Rough figures, taken from calculations and perturbed at random

compound & system & functional & remark & result \\
\hline
monoclinic HfO$_2$ & Zr$_{Hf}$-Cu$_{i}$ associate & approximate HSE06 hybrid DFT & - & (+1/−1) defect level above the top of the valence band 4.48 eV \\
4H-SiC & B$_{C}$-Be$_{Si}$ associate & approximate HSE06 hybrid DFT & B_C–Be_Si can rearrange into a lower defect & (−2/−3) defect level above the top of the valence band 3.48 eV \\
monoclinic ZrO$_2$ & Ti$_{Zr}$-v$_{O}$ associate & approximate HSE06 hybrid DFT & - & (+3/+2) defect level above the top of the valence band 0 eV \\
corundum (Al$_2$O$_3$) & Mg$_{Al}$-N$_{O}$ associate & approximate HSE06 hybrid DFT & Mg_Al–N_O(-2) is lower with its parts further apart & (−1/−2) defect level above the top of the valence band 4.18 eV \\
hafnon (HfSiO$_4$) & P$_{Si}$-v$_{Hf}$ associate & approximate HSE06 hybrid DFT & P_Si–v_Hf(-5) may not be converged; P_Si–v_Hf can rearrange into a lower defect & (−3/−5) defect level above the top of the valence band 6.54 eV \\